Surrogate-model predictions

According to ML-predicted r2SCAN, mobile interstitial Mn in charge state +2 in SiC (4H) has a migration energy of 2.78 eV.